Machine-learning estimates, not calculations

P63/mmc Pt2B(10-10) on Fm-3m Au(110); ML-r²SCAN+rVV10; ideal work of separation 2.47 J m⁻²
LaOF(101) covered by Cu2GeTe3(101); ML-r²SCAN+rVV10 (remark: this method failed a lab check: work of separation); ideal work of separation 0.77 J m⁻²
Ru2Si(001) covered by TaN(10-11) (P-6m2); ML-r²SCAN+rVV10; ideal work of separation 4.53 J m⁻²
Pm-3m ScAl3(110) on Pa-3 RuSe2(100); ML-r²SCAN+rVV10 (remark: this method failed a lab check: work of separation); ideal work of separation 1.95 J m⁻²
HfTe5(010) covered by TiAlN2(001) [rock salt (100)]; ML-r²SCAN+rVV10; ideal work of separation 0.97 J m⁻²
Cu(111)/B-terminated MoB2(0001) (rhombohedral MoB2 structure); ML-r²SCAN+rVV10 (remark: this method has passed no lab check, and failed one on pairs that react); ideal work of separation 3.25 J m⁻²
TiIr3(100) covered by Pa(110); ML-r²SCAN+rVV10; ideal work of separation 6.28 J m⁻²
FeAl6(100) covered by CuAl(11-2); ML-r²SCAN+rVV10; ideal work of separation 2.73 J m⁻²
Rh(110) covered by Cu(111); ML-r²SCAN+rVV10; ideal work of separation 3.82 J m⁻²
cubic ZrO2(110) covered by CuCl(100); ML-r²SCAN+rVV10; ideal work of separation 0.86 J m⁻²
InVO4(010) covered by Ba2NF(01-12); ML-r²SCAN+rVV10; ideal work of separation 0.99 J m⁻²
Ag2BaSnSe4(010) covered by PtGe2(110); ML-r²SCAN+rVV10 (remark: this method failed a lab check: work of separation); ideal work of separation 0.74 J m⁻²
LaCrO3(100) covered by NdPt2(110); ML-r²SCAN+rVV10 (remark: this method failed a lab check: work of separation); ideal work of separation 2.34 J m⁻²
NdMg2(111) covered by cubic La(100); ML-r²SCAN+rVV10; ideal work of separation 1.73 J m⁻²
Nb(100) covered by YB6(110); ML-r²SCAN+rVV10; ideal work of separation 4.53 J m⁻²
Sb2Te(0001) covered by NiB(111); ML-r²SCAN+rVV10; ideal work of separation 1.04 J m⁻²
Im-3m Na(111) on C2/c SrGa4O7(110); ML-r²SCAN+rVV10 (remark: this method failed a lab check: work of separation); ideal work of separation 1.47 J m⁻²
Nb3Si2(100) covered by TiSb2(101); ML-r²SCAN+rVV10; ideal work of separation 2.86 J m⁻²
MgWO4(010) covered by AlF3(01-12); ML-r²SCAN+rVV10; ideal work of separation 0.79 J m⁻²
LaRu2(110) covered by Co2Si(100); ML-r²SCAN+rVV10; ideal work of separation 4.31 J m⁻²
ScSb(100) covered by WB2(0001); ML-r²SCAN+rVV10; ideal work of separation 2.9 J m⁻²
Au(111)/HfO2(111) (baddeleyite structure); ML-r²SCAN+rVV10 (remark: this method failed a lab check: a work of adhesion's change between two substrates); ideal work of separation 0.68 J m⁻²
YRh2(110) covered by NiSb(10-10); ML-r²SCAN+rVV10; ideal work of separation 2.83 J m⁻²
Ca2Nb2O7(110) covered by Nb3Te(110); ML-r²SCAN+rVV10 (remark: this method failed a lab check: work of separation); ideal work of separation 2.23 J m⁻²
Th3P4(110) covered by HfMo2(110); ML-r²SCAN+rVV10 (remark: this method failed a lab check: work of separation); ideal work of separation 3.55 J m⁻²
NiSi2(110) covered by LaMg3(111); ML-r²SCAN+rVV10; ideal work of separation 2.36 J m⁻²
P42/mnm RuO2(110) on I41/amd BaCu2O2(001); ML-r²SCAN+rVV10 (remark: this method failed a lab check: work of separation); ideal work of separation 1.41 J m⁻²
Cmcm TaB(010) on Pnma Co2Si(001); ML-r²SCAN+rVV10; ideal work of separation 5.13 J m⁻²
YCu5(10-10) covered by ScAl3(100); ML-r²SCAN+rVV10; ideal work of separation 2.99 J m⁻²
cubic GeTe(100) covered by Cu2ZnGeTe4(001); ML-r²SCAN+rVV10; ideal work of separation 0.75 J m⁻²
LaAsTe(100) covered by Ta4N5(100); ML-r²SCAN+rVV10 (remark: this method failed a lab check: work of separation); ideal work of separation 1.32 J m⁻²
Pnnm RuAs2(010) on P63/mmc MgMoN2(10-10); ML-r²SCAN+rVV10; ideal work of separation 1.76 J m⁻²